Surrogate-model predictions

Compound	Space group	System	Method	Remark	(1-/2-) defect level above the top of the valence band [eV]
monoclinic HfO2	P21/c	Lu on Hf's site next to interstitial Co	ML-DFT-HSE06	shallow levels aren't counted	5.31